Note: every value here is a machine-learned estimate of the named method's result; none was calculated or measured. Some random noise has been added.

The binding energy of the complex (neutral pair from neutral constituents, energy cost of separating the pair) that estimated HSE06 assigns to In on Hf's site next to interstitial Li in monoclinic HfO2 (P21/c) is 5.0 eV.
We report the estimated HSE06 binding energy (positive if they attract) (between neutral defects) for interstitial Ti next to interstitial Ti in zinc-blende ZnSe (F-43m) as 1.9 eV.
If estimated HSE06 is used for interstitial silver next to an oxygen-for-nitrogen substitution (Ag_{i}–O_{N}) in wurtzite GaN (P63mc), the resulting complex binding energy for neutral pair from neutral constituents (> 0 is attractive) is 1.36 eV.
In this work, the binding energy (drop in energy from two distant neutral defects to one neutral pair) for an extra zirconium atom on the monolayer and the B_Te substitutional defect in adjacent positions in the 1L-MoTe$_{2}$ lattice at the estimated HSE06 level is about 1.7 eV.
What does estimated HSE06 give for the binding energy for neutral defects (isolated defects minus complex) of Pt on Ga's site next to Sr on Ga's site in zinc-blende GaAs (F-43m)? 0.74 eV.
Result for the Hf-Cu pair (Hf_i–Cu_Sc) in C-type scandium oxide, estimated HSE06 level, binding energy (positive if they attract) (between neutral defects): 8.8 eV.
If estimated HSE06 is used for the C-Fe pair (C$_\text{Sn}$–Fe$_\text{i}$) in tetragonal tin monoxide, the resulting binding energy of the complex (isolated defects minus complex) for neutral pair from neutral constituents is about 1.76 eV.
In this work, the binding energy of the complex (neutral pair from neutral constituents, positive means attraction) for a Sc dopant on a Cd site adjacent to an O dopant on a Te site in CdTe (cadmium(II) telluride) at the estimated HSE06 level is 1.14 eV.
The estimated HSE06 data give the association energy (positive if bound) for neutral pair from neutral constituents for Al on In's site next to interstitial B in bixbyite In2O3 (Ia-3) as 0.9 eV.
For a system consisting of vanadium on the tin site adjacent to interstitial molybdenum in α-SnO, the estimated HSE06 binding energy (positive if they attract) (between neutral defects) is 0.7 eV.
Based on estimated HSE06, the association energy (neutral pair from neutral constituents, energy released on pairing) for H_O–Al_i in B1 MgO is estimated at 3.0 eV.
Question: For a defect pair of Cr at an interstitial site and an As vacancy (Cr$_{\mathrm{i}}$–V$_{\mathrm{As}}$) in CuAu-I ordered In$_{0.5}$Ga$_{0.5}$As (ordered alloy), what is the pairing energy for neutral pair from neutral constituents (positive = bound) in estimated HSE06? Answer: 1.5 eV.
Estimated HSE06 predicts the pairing energy (neutral defects, > 0 is attractive) for a carbon–lithium defect pair (C_{O}–Li_{Ti}) in anatase (titanium dioxide) to be 3.5 eV.
With exchange and correlation described by estimated HSE06, the pairing energy (neutral defects, isolated defects minus complex) for La on Mo's site next to Pd on Mo's site in 2H-MoS2 (P63/mmc) is about 0.84 eV.
Estimated HSE06 predicts the E_bind for neutral defects (isolated defects minus complex) for Se on the O site adjacent to Be on the Ge site (SeO–BeGe) in rutile GeO2 to be about 2.7 eV.
With the estimated HSE06 functional, the association energy (positive if bound) for neutral defects for the Mg–Cl complex (Mg_{B}–Cl_{N}) in zinc-blende boron nitride works out to about 5.2 eV.
